A fitted model's guesses for possibly hypothetical materials (not calculations)

According to ML-r²SCAN shifted to the HSE06 gap, rubidium tetraborate (Rb2B4O7) (P-1) has a direct absorption at 589 nm of 0.0 per μm.
At the ML-r²SCAN+rVV10 shifted to the HSE06 gap level, Tl2HfCl4F2 (C2/m) shows a direct absorption at 589 nm of 0.0 per μm.
At the ML-r²SCAN+U shifted to the HSE06 gap level, Pb2BiV2O8(OH) (P21/m) shows a direct absorption at 589 nm of 0.0 per μm.
According to ML-r²SCAN shifted to the HSE06 gap, AgZn2NbS6 (P21/c) has a direct absorption at 589 nm of 26.9 per μm.
According to ML-r²SCAN shifted to the HSE06 gap, Ac4PtO7 (C2/m) has a direct absorption at 589 nm of 0.0 per μm.
According to ML-r²SCAN shifted to the HSE06 gap + spin-orbit coupling, KSnIrF6 (P312) has a direct absorption at 589 nm of 0.0 per μm.
At the ML-r²SCAN+rVV10 shifted to the HSE06 gap level, Cu(NH3)2Br (C2/c) shows a direct absorption at 589 nm of 0.0 per μm.
At the ML-r²SCAN shifted to the HSE06 gap level, MnNa7S4 (P4/n) shows a direct absorption at 589 nm of 0.9 per μm.
According to ML-r²SCAN+rVV10 shifted to the HSE06 gap, C12H17N4O6P (Pmn21) has a direct absorption at 589 nm of 0.0 per μm.
At the ML-r²SCAN shifted to the HSE06 gap level, PuO(OCu) (P21/m) shows a direct absorption at 589 nm of 2.1 per μm.
At the ML-r²SCAN shifted to the HSE06 gap + spin-orbit coupling level, Cs2TlCl3 (Immm) shows a direct absorption at 589 nm of 0.0 per μm.
At the ML-r²SCAN+rVV10 shifted to the HSE06 gap level, KNa2Bi (Fm-3m) shows a direct absorption at 589 nm of 18.8 per μm.
According to ML-r²SCAN+rVV10 shifted to the HSE06 gap, Sr4P2ClBr (R-3m) has a direct absorption at 589 nm of 0.2 per μm.
At the ML-r²SCAN shifted to the HSE06 gap level, DyRu2O4Cl (P4/mmm) shows a direct absorption at 589 nm of 2.1 per μm.
At the ML-r²SCAN+U shifted to the HSE06 gap level, NiSn3F9 (Cc) shows a direct absorption at 589 nm of 3.5 per μm.
At the ML-r²SCAN shifted to the HSE06 gap level, CsRaAmWO6 (I222) shows a direct absorption at 589 nm of 0.0 per μm.
At the ML-r²SCAN+rVV10 shifted to the HSE06 gap level, Rb2KP (P63/mmc) shows a direct absorption at 589 nm of 18.7 per μm.
According to ML-r²SCAN shifted to the HSE06 gap, Na2TlSb (Fm-3m) has a direct absorption at 589 nm of 78.0 per μm.
At the ML-r²SCAN shifted to the HSE06 gap + spin-orbit coupling level, Tl2UO2Cl4 (C2/m) shows a direct absorption at 589 nm of 0.0 per μm.
According to ML-r²SCAN+rVV10 shifted to the HSE06 gap, C16H12P2O4PbS (P-1) has a direct absorption at 589 nm of 0.0 per μm.
According to ML-r²SCAN+U shifted to the HSE06 gap, CaZnF4 (I4/mcm) has a direct absorption at 589 nm of 0.0 per μm.
At the ML-r²SCAN+U shifted to the HSE06 gap level, VAsO4 (Pnma) shows a direct absorption at 589 nm of 0.0 per μm.
According to ML-r²SCAN shifted to the HSE06 gap + spin-orbit coupling, CsLaHgTe3 (Cmcm) has a direct absorption at 589 nm of 4.6 per μm.
According to ML-r²SCAN shifted to the HSE06 gap, Ca6Hf8Nb8V2Pb3O50 (C2/c) has a direct absorption at 589 nm of 0.0 per μm.